Estimated by a model fitted to DFT

Crystal	Method	Remark	Result
TiO2(100) [P42/mnm]/CsCl-type TlCl(110) stack	ML-r2SCAN+rVV10	-	work per unit area to separate the interface into two free surfaces 0.4 J m-2
P63/mmc La(0001) on F-43m AlP(110)	ML-r2SCAN+rVV10	this method failed a lab check: work of separation	work per unit area to separate the interface into two free surfaces 1.9 J m-2
I4/mmm BaO2(001) on P42/nmc HfO2(100)	ML-r2SCAN+rVV10	-	work per unit area to separate the interface into two free surfaces 0.8 J m-2
R3m NiS(10-11) on I4/mmm MoSi2(101)	ML-r2SCAN+rVV10	-	work per unit area to separate the interface into two free surfaces 2.4 J m-2
kesterite Cu2ZnSnS4(100)/rhombohedral NdAlO3(01-12) stack	ML-r2SCAN+rVV10	-	work per unit area to separate the interface into two free surfaces 1.1 J m-2
Fm-3m Li2S(110) on Fm-3m Li2Te(111)	ML-r2SCAN+rVV10	-	work per unit area to separate the interface into two free surfaces 0.6 J m-2
Ga(010) on AlPO4(10−12) (berlinite structure)	ML-r2SCAN+rVV10	this method failed a lab check: a work of adhesion's change between two substrates	reversible work per unit area to separate the interface into two free surfaces 0.4 J m-2
CoAl(110) in contact with Re-terminated ReB2(0001)	ML-r2SCAN+rVV10	this method has passed no lab check, and failed one on pairs that react	reversible work per unit area to separate the interface into two free surfaces 4.8 J m-2
cubic NaCl(100)/antifluorite Li2O(111) stack	ML-r2SCAN+rVV10	-	work per unit area to separate the interface into two free surfaces 0.3 J m-2
trigonal Ta2C(0001)/rhombohedral PdCoO2(01-12) stack	ML-r2SCAN+rVV10	-	work per unit area to separate the interface into two free surfaces 4.2 J m-2
rhombohedral NaScO2(10-14)/orthorhombic PbBr2(101) stack	ML-r2SCAN+rVV10	-	work per unit area to separate the interface into two free surfaces 0.5 J m-2
orthorhombic TiSi(110)/trigonal La2O3(01-11) stack	ML-r2SCAN+rVV10	this method failed a lab check: work of separation	work per unit area to separate the interface into two free surfaces 1.4 J m-2
Ta(110) in contact with Ti-terminated Ti5Si3(10−11)	ML-r2SCAN+rVV10	this method has passed no lab check, and failed one on pairs that react	reversible work per unit area to separate the interface into two free surfaces 4.1 J m-2
Be(0001) in contact with LaInO3(001)	ML-r2SCAN+rVV10	this method failed a lab check: a work of adhesion's change between two substrates	reversible work per unit area to separate the interface into two free surfaces 1.7 J m-2
P-31m Li2ZrF6(10-10) on R-3m Ba3As2O8(01-12)	ML-r2SCAN+rVV10	-	work per unit area to separate the interface into two free surfaces 0.6 J m-2
Fm-3m K2O(110) on Fm-3m KCl(100)	ML-r2SCAN+rVV10	-	work per unit area to separate the interface into two free surfaces 0.4 J m-2
tetragonal ZnGeP2(110)/cubic SiC2N4(110) stack	ML-r2SCAN+rVV10	-	work per unit area to separate the interface into two free surfaces 0.4 J m-2
hexagonal CaIn2P2(0001)/monoclinic As2Te3(100) stack	ML-r2SCAN+rVV10	-	work per unit area to separate the interface into two free surfaces 1 J m-2
Cmce CoGe2(201) on I4/mcm Zr2Ni(211)	ML-r2SCAN+rVV10	-	work per unit area to separate the interface into two free surfaces 3.5 J m-2
bcc Li(111)/rhombohedral Ti5Al2C3(0001) stack	ML-r2SCAN+rVV10	-	work per unit area to separate the interface into two free surfaces 1.9 J m-2
cubic LuPd(100)/hexagonal GaN(11-20) stack	ML-r2SCAN+rVV10	this method failed a lab check: work of separation	work per unit area to separate the interface into two free surfaces 2.8 J m-2
tetragonal MnPd(110)/tetragonal AlInP2(100) [zincblende (110)] stack	ML-r2SCAN+rVV10	this method failed a lab check: work of separation	work per unit area to separate the interface into two free surfaces 1.9 J m-2
cubic LaTe(100)/tetragonal CuAu(110) stack	ML-r2SCAN+rVV10	-	work per unit area to separate the interface into two free surfaces 1.7 J m-2
rock-salt HoS(100)/antifluorite K2S(110) stack	ML-r2SCAN+rVV10	this method failed a lab check: work of separation	work per unit area to separate the interface into two free surfaces 0.6 J m-2
fcc Al(110)/cubic YPd3(110) stack	ML-r2SCAN+rVV10	-	work per unit area to separate the interface into two free surfaces 4.3 J m-2
cubic Na2Se(110)/orthorhombic Sr2Nb2O7(010) stack	ML-r2SCAN+rVV10	-	work per unit area to separate the interface into two free surfaces 0.6 J m-2
cubic SrHg(100)/orthorhombic Sb2S3(101) stack	ML-r2SCAN+rVV10	this method failed a lab check: work of separation	work per unit area to separate the interface into two free surfaces 1.8 J m-2
cubic K2SnCl6(110)/tetragonal SnO2(110) stack	ML-r2SCAN+rVV10	-	work per unit area to separate the interface into two free surfaces 0.5 J m-2
P6322 Ni3N(10-11) on P-31m Ta2N(11-2-1)	ML-r2SCAN+rVV10	-	work per unit area to separate the interface into two free surfaces 4.7 J m-2
orthorhombic InBr(010)/half-Heusler DyNiSb(100) stack	ML-r2SCAN+rVV10	-	work per unit area to separate the interface into two free surfaces 1.2 J m-2
hexagonal ScB2(10-11)/B2 ErMg(111) stack	ML-r2SCAN+rVV10	-	work per unit area to separate the interface into two free surfaces 2.8 J m-2
Os(0001) in contact with B-terminated YB2(0001)	ML-r2SCAN+rVV10	this method has passed no lab check, and failed one on pairs that react	reversible work per unit area to separate the interface into two free surfaces 5.9 J m-2